Ba3AlCr2Si6NiPd2(001) surface (Amm2) by ML-r²SCAN => work function 1.58 eV
Li3SiBi2BO8 (Cc), nitrogen dopant on an oxygen site (N(O)), in the growth environment that most promotes this defect by ML-r2SCAN with HSE06 band edges (remark: further charges may be stable) => defect formation energy at mid-gap 3.14 eV
ZrPtSb3 (P2/m) by ML-r²SCAN => predicted Eg 0.00 eV
NbO on H-terminated diamond(001) by ML-r²SCAN => interface energy per unit area 0.27 J/m²
Bi2MgS4 (C2/m), nickel dopant on a bismuth site (Ni(Bi)) by an ML model of the study of a defect (r2SCAN+rVV10, against HSE06's band edges, with one trapped carrier's self-interaction removed) (remark: further charges may be stable) => mid-gap defect formation energy in the most favourable chemical-potential limit 0.98 eV
Al2GeSe (I-42d), sulfur dopant on a selenium site (S(Se)), in the growth environment that most promotes this defect by ML-r2SCAN with HSE06 band edges (remark: further charges may be stable) => defect formation energy at mid-gap 0.33 eV
Ac2CoN2 (I4/mmm), (112) surface by ML-r²SCAN => E_surf 0.89 J/m²
Ca2VRu (Fm-3m) by ML-r²SCAN => B0 53 GPa
Ca3B2P2N2 (P1), (2-10) surface by ML-r2SCAN+rVV10 => E_surf 0.89 J/m²
BaMg5Bi4 (P-3m1), strontium dopant on a barium site (Sr(Ba)), in the growth environment that most promotes this defect by ML-r2SCAN+rVV10 with HSE06 band edges (remark: further charges may be stable) => defect formation energy at mid-gap -0.06 eV
crystalline Nb3HfN4 on amorphous HfSiO4 by ML-r²SCAN (remark: a learned potential made the glass) => unrelaxed work of adhesion 0.78 J/m²
CdInPS (Pmn21), antisite cadmium on the phosphorus sublattice (Cd(P)), in the growth environment that most promotes this defect by ML-r2SCAN+rVV10 with HSE06 band edges (remark: further charges may be stable) => defect formation energy at mid-gap 1.80 eV
Li4CaCu3F12 (Im-3) by ML-r²SCAN => clamped-ion permittivity ε∞ computed with the r2SCAN functional 2.46
Ca2Si10C7N3 (P-6m2) by ML-r²SCAN => B0 174 GPa
MgZnSiO4 (Imma), neutral magnesium vacancy (V(Mg)), Mg-rich conditions by ML-r²SCAN => E_form 8.80 eV
Ta3Mo4Re (P4/mmm) by ML-r²SCAN => plasma frequency ωp 6.41 eV
SnWO4(001) surface (Pbcn), from the bulk band edges by ML-r²SCAN => ionization potential 6.72 eV
ScO(NO3) (Pcca) by ML-r2SCAN and r2SCAN+rVV10 => ion-clamped dielectric constant 3.35
antimony(0001)/ML h-BN contact by ML-r2SCAN+rVV10 with HSE06 band edges (remark: this method failed a lab check) => n-type Schottky barrier 3.09 eV
amorphous Ti0.9Mg0.1O1.9 on top of SiGe by ML-r2SCAN with hybrid band edges, after melting in r2SCAN (remark: this method failed a lab check) => electron tunneling barrier 0.53 eV
a-Si26As6Se68 (at.%) by ML-r2SCAN+D3 (remark: a learned potential made the glass) => predicted band gap Eg excluding band-tail states 2.23 eV
Fe (P4132), Co at infinite dilution by ML-r²SCAN => solution energy relative to the elemental solute 0.00 eV
Zr7Zn2Ge7WO33 (C2), arsenic dopant on an oxygen site (As(O)) by ML-PBE0 (remark: further charges may be stable) => E(0/-1) - E_VBM 3.55 eV
CsZr3Al2Sn (P-6c2) by ML-r²SCAN => B0 40.6 GPa
Na3BiSb2S6(10-1) surface (P-1) by ML-r²SCAN => ionization potential 4.99 eV
K3TaO4(010) surface (Pmn21) by ML-r²SCAN => ionization potential 4.27 eV
Y3GaO6 (Cmc21), (110) surface by ML-r²SCAN => ionization potential 5.58 eV
Na3VOS3(100) surface (Cmc21), from the bulk band edges by ML-r²SCAN => ionization potential 5.49 eV
CsInBiTePbCl7 (P312) by ML-r²SCAN => predicted Eg 2.85 eV
ZrO2(010) surface (Pbca), from the bulk band edges by ML-r²SCAN => ionization potential 7.86 eV
Bi4S3 (Cm) by ML-r2SCAN+rVV10, quasi-harmonic to first order => r²SCAN orientation-averaged coefficient of linear thermal expansion at room temperature 14.6 ppm/K
Ca4Ti8S5O15 (Cmc21) by ML-r²SCAN => low-frequency dielectric constant 27.2